Calculated results with some random noise added

[approximate HSE06] c-Si, In_Si substitutional defect immediately neighbouring the N-on-Si substitution (remark: at or just beyond a band edge in HSE06): transition level above valence band (0/-1) = 1.21 eV
[approximate HSE06] wurtzite AlN (P63mc), substitutional Ca on the Al site and the S-on-N substitution on neighbouring sites (remark: at or just beyond a band edge in HSE06): transition level for 0/-1 relative to the VBM = 5.32 eV